Estimates, from a fitted model

For each compound: ML-estimated fundamental gap [eV]; ML-estimated heat conductivity [W/(m K)]; ML-estimated melting point [K]
In1.8Al0.2GeTe3 0.76 0.60 823
LiHoTe<sub>2</sub> 1.83 1.52 1604
Na<sub>0.75</sub>K<sub>0.25</sub>B<sub>3</sub>P<sub>2</sub>S<sub>10</sub> (I4<sub>1</sub>/a, tetragonal) 3.42 1.87 719
Zn0.6Cd0.4As 0.77 1.37 981
Rb3Bi0.8As1.2Br9 (P-3m1) 2.36 0.292 823
Sr2Hg6CdTe7Se2 0.79 0.293 1013
Ge<sub>0.4</sub>Sn<sub>0.6</sub>S<sub>2</sub> 2.83 2.66 972
YOCl0.81I0.19 5.54 3.50 1654
Sn<sub>3</sub>B<sub>4</sub>Pb<sub>2</sub>O<sub>11</sub> 3.12 1.74 1140
Hf<sub>0.2</sub>P<sub>0.8</sub>Se<sub>3</sub> 1.71 1.06 762
GeSe<sub>4</sub>Tl<sub>4</sub> 1.41 0.307 692
Ga0.03Al0.97PO4 8.33 3.60 1275
ScTlO<sub>2</sub> 2.55 2.56 1668
BaInNaSe<sub>3</sub> 2.56 0.83 1154
Tm<sub>2</sub>Cd<sub>2</sub>O<sub>5</sub> 3.45 3.10 1950
Pt<sub>0.96</sub>Nb<sub>0.04</sub>O<sub>2</sub> 1.45 33.4 1524
AgCo0.71In0.29Se2 0.61 0.55 976
SrNb<sub>3</sub>O<sub>8</sub> 3.52 2.33 1963
CdGe<sub>0.95</sub>Si<sub>0.05</sub>P<sub>2</sub> 1.79 7.7 1070
Tl<sub>2</sub>PtF<sub>6</sub> (Fm-3m, cubic) 2.80 0.79 739
Zn0.919Ga0.0093In0.0397S 3.40 8.8 1774
As<sub>2</sub>S<sub>2.8</sub>Se<sub>0.2</sub> 2.26 1.30 592
Ga<sub>1.3</sub>As<sub>0.7</sub>S<sub>0.3</sub> 1.43 4.33 1236
BaGeSe<sub>2</sub> 1.83 0.98 1255